Surrogate-model predictions

Q: What does ML-r2SCAN+rVV10 give for Nb2GaC(0001) [P63/mmc] on top of ScB2(0001) [P6/mmm]?
A: The work of separation is 8.4 J/m^2.

Q: What does ML-r2SCAN+rVV10 give for Hf5Te4(110) [I4/m] on top of Cd2GeAs4(001) [Pnma] (remark: this method failed a lab check: work of separation)?
A: The work of separation is 1 J/m^2.

Q: What does ML-r2SCAN+rVV10 give for AuZn(100) [Pm-3m] on top of TiN(100) [Fm-3m]?
A: The work of separation is 2.2 J/m^2.

Q: What does ML-r2SCAN+rVV10 give for Sr2Ru3O10(10-1) [C2/m] on top of TmTl(100) [Pm-3m]?
A: The work of separation is 5.7 J/m^2.

Q: What does ML-r2SCAN+rVV10 give for FeNi3(111) [Pm-3m] on top of ScNi2(111) [Fd-3m]?
A: The work of separation is 4.7 J/m^2.

Q: What does ML-r2SCAN+rVV10 give for RhTe(10-11) [P63/mmc] on top of KDyS2(0001) [R-3m] (remark: this method failed a lab check: work of separation)?
A: The work of separation is 0.4 J/m^2.

Task: estimate the ML-r2SCAN+rVV10 result for WSe2(0001) [P63/mmc] on top of BaCu2O2(001) [I41/amd].
Answer: work of separation 0.6 J/m^2

Q: What does ML-r2SCAN+rVV10 give for YB4(110) [P4/mbm] on top of SrMg(111) [Pm-3m]?
A: The work of separation is 2.7 J/m^2.

Q: What does ML-r2SCAN+rVV10 give for Ti3AlN(110) [Pm-3m] on top of InS(100) [Pnnm] (remark: this method failed a lab check: work of separation)?
A: The work of separation is 3.1 J/m^2.

Q: What does ML-r2SCAN+rVV10 give for P4/mbm Hf3Ge2(100) on R-3m RbDyO2(10-14) (remark: this method failed a lab check: work of separation)?
A: The work of separation is 1.7 J/m^2.

Q: What does ML-r2SCAN+rVV10 give for a film of Sr(111) on Ti-terminated Ti2AlC(0001) (remark: this method has passed no lab check, and failed one on pairs that react)?
A: The work of separation is 1.9 J/m^2.

Q: What does ML-r2SCAN+rVV10 give for BaMoO3(100) [Pm-3m] on top of MgI2(01-11) [P-3m1] (remark: this method failed a lab check: work of separation)?
A: The work of separation is 0.9 J/m^2.